# Learned estimates of DFT results for possibly hypothetical materials

1. (210) Cd2SbTeAs3C surface (C2, no. 5): ML-DFT-r2SCAN specific surface energy 0.36 J/m²
2. W4MnCoNiB7N7SeO7Br3Cl3 (P-3, no. 147): ML-r²SCAN+rVV10 bulk modulus B_0 69 GPa
3. Mo3Ga/α-Ga2O3(0001) Schottky junction: ML-r²SCAN with HSE06 band edges (remark: this method failed a lab check) n-type Schottky barrier 0.92 eV
4. Sn2AgYCa2S6 (P-1, no. 2), Sn antisite on the Y site, in the growth that favours it most: ML-r²SCAN with HSE06 band edges (remark: further charges may be stable) E_form (E_F at midgap) -0.15 eV